Surrogate-model predictions

Within ML-estimated HSE06, C on Hf's site next to interstitial Fe in monoclinic HfO2 (P21/c) is found to have a pairing energy (neutral defects, energy cost of separating the pair) of 2.16 eV.

A B–Y defect pair (B(Si)–Y(Si)) in low quartz (silicon(IV) oxide) was studied in ML-estimated HSE06, where its pairing energy ((B(Si)-Y(Si))[2−] formed from B(Si)[−] + Y(Si)[−], energy cost of separating the pair) equals -0.58 eV.

Within ML-estimated HSE06, a Li–vacancy defect pair (Li(In)–Vac(O)) in cubic diindium trioxide is found to have a pairing energy ((Li(In)-Vac(O))[2+] formed from Li(In)[0] + Vac(O)[2+], energy cost of separating the pair) of 1.07 eV.

A Si–Li defect pair (Si(C)–Li(i)) in 4H-carborundum was studied in ML-HSE06, where its pairing energy ((Si(C)-Li(i))[−] formed from Si(C)[0] + Li(i)[−], energy cost of separating the pair) equals 0.52 eV.